According to ML-r²SCAN+rVV10, glassy Ta₀.₆₆Ti₀.₃₄O₂.₃₃ (remark: a learned potential made the glass) has a formation energy of -3.11 eV atom⁻¹. According to ML-r²SCAN+rVV10, amorphous Ge13S35Se32Te20 (remark: a learned potential made the glass) has a formation energy of -0.02 eV atom⁻¹. According to ML-r²SCAN+rVV10, glassy tin indium oxide (In/(Sn+In) = 0.11) (remark: a learned potential made the glass) has a formation energy of -1.74 eV atom⁻¹. According to ML-r²SCAN+rVV10, glassy Se₀.₉₁As₀.₀₉ (remark: a learned potential made the glass) has a formation energy of 0.07 eV atom⁻¹. According to ML-r²SCAN+rVV10, amorphous La49Zr38Ba13 oxide (remark: a learned potential made the glass) has a formation energy of -3.65 eV atom⁻¹. At the ML-r²SCAN+rVV10 level, glassy Te₀.₆₅Se₀.₂₃Pb₀.₁₂ (remark: a learned potential made the glass) shows a formation energy of 0.01 eV atom⁻¹. According to ML-r²SCAN+rVV10, glassy Hf₀.₇₂Mg₀.₂₈O₁.₇₂ (remark: a learned potential made the glass) has a formation energy of -3.57 eV atom⁻¹. According to ML-r²SCAN+rVV10, glassy S₀.₆₁Sb₀.₃₉ (remark: a learned potential made the glass) has a formation energy of -0.20 eV atom⁻¹. According to ML-r2SCAN, melt-quenched amorphous Fe₀.₈₃Sb₀.₀₉B₀.₀₈ (remark: a learned potential made the glass) has a formation energy of 0.11 eV atom⁻¹. At the ML-r²SCAN+rVV10 level, glassy hafnium oxynitride (HfO₁.₆₀₇N₀.₂₆₂) (remark: a learned potential made the glass) shows a formation energy of -3.43 eV atom⁻¹. At the ML-r²SCAN+rVV10 level, glassy In₀.₆₁Si₀.₂₇Ta₀.₁₂O₁.₇₆ (remark: a learned potential made the glass) shows a formation energy of -2.31 eV atom⁻¹. At the ML-r2SCAN level, melt-quenched amorphous Cu₀.₄₆B₀.₂₉Hf₀.₁₅P₀.₁ (remark: a learned potential made the glass) shows a formation energy of -0.19 eV atom⁻¹. According to ML-r2SCAN, melt-quenched amorphous Zr₀.₇₆Ni₀.₁₈W₀.₀₆ (remark: a learned potential made the glass) has a formation energy of -0.03 eV atom⁻¹. At the ML-r²SCAN+rVV10 level, amorphous Ge30Si18Se52 (remark: a learned potential made the glass) shows a formation energy of -0.20 eV atom⁻¹. According to ML-r²SCAN+rVV10, glassy Ga₀.₅₅Ge₀.₄₅O₁.₇₂ (remark: a learned potential made the glass) has a formation energy of -1.85 eV atom⁻¹. According to ML-r²SCAN+rVV10, amorphous Fe43P36Y11Ti10 oxide (remark: a learned potential made the glass) has a formation energy of -2.66 eV atom⁻¹.